Crystal, Space group, Method, Result
orthorhombic NiNbP, Pnma, ML-DFT (r2SCAN), Young's modulus (Y) 282 GPa
tetragonal AlRu5Sc4, P4/mmm, ML-DFT (r2SCAN), interband part of Im ε(ω) at a photon energy of 1.5 eV 5.92